Rough figures, taken from calculations and perturbed at random

Task: estimate the approximate HSE06 result for one O atom in an interstitial position adjacent to Ge on the Y sublattice in bixbyite Y2O3.
Answer: ε(+2/+1) referenced to the valence band edge 0.63 eV

Q: What does approximate HSE06 give for a complex of substitutional Sb on the Si site and a vacancy left by a missing Si atom at nearest-neighbour separation in diamond cubic Si (remark: at or just beyond a band edge in HSE06)?
A: The thermodynamic charge transition level (+2/+1) from the valence band is -0.03 eV.

Task: estimate the approximate HSE06 result for an Al_Zr substitution paired with a Ge_Zr substitution in m-ZrO2 (remark: the host may rearrange around Al_Zr–Ge_Zr(+1); the host may rearrange around Al_Zr–Ge_Zr(+2)).
Answer: ε(+2/+1) referenced to the valence band edge -0.19 eV

Q: What does approximate HSE06 give for Ti on Hf's site in HfZrO4 (Pc) (an ordered alloy)?
A: The thermodynamic 0/-1 level above the valence band is 3.54 eV.